Example 2.3. LiH2(IO3)3 has an ML-estimated band gap of 3.7 electron-volts. Example 2.3. AgGaSnS4 has an ML-estimated band gap of 2.5 electron-volts.